Estimated by a model fitted to DFT

Within ML-HSE06, a vacancy of O next to interstitial Co in rock-salt MgO (remark: shallow levels aren't counted) is found to have a transition level above valence band (+4/+3) of 1.41 eV.

Within ML-predicted HSE06, Hf at a Be site next to Li on the Be site in wurtzite BeO (remark: shallow levels aren't counted) is found to have a position of the -1/-3 level above the VBM of 9.27 eV.

The Ta_Ge substitutional defect paired with La substituting for Ge at nearest-neighbour distance in rutile GeO2 was studied in estimated HSE06, where its binding energy (positive if they attract) (La_Ge(0) + Ta_Ge(+1) → La_Ge–Ta_Ge(+1)) equals 0.41 eV.

C hopping via vacancies in Cu (space group Fm-3m) (fcc, on Cu's site, paired with a vacancy of Cu) was studied in surrogate r2SCAN, where its rate-limiting migration barrier equals 1 eV.

Within ML-estimated HSE06, a complex of one La atom in place of a host Hf atom and Cd substituting for Hf at nearest-neighbour separation in monoclinic HfO2 (remark: shallow levels aren't counted) is found to have a transition level above valence band (+1/0) of 0.26 eV.

Within ML-estimated HSE06 hybrid DFT, substitutional rhenium on the molybdenum site neighboring a vanadium interstitial in 2H-molybdenum(IV) sulfide (space group P6$_3$/mmc) (remark: shallow levels aren't counted) is found to have a transition level above valence band (+1/0) of 0.97 eV.

O on C's site next to S on C's site in 3C-SiC was studied in estimated HSE06, where its stabilization energy of the pair in O_C(0) + S_C(+2) → O_C–S_C(+2) equals 0.95 eV.

Within surrogate HSE06, the K_i defect paired with substitutional Al on the Y site at nearest-neighbour distance in cubic Y2O3 (remark: shallow levels aren't counted) is found to have a E(+2/+1) − E_VBM of 0.7 eV.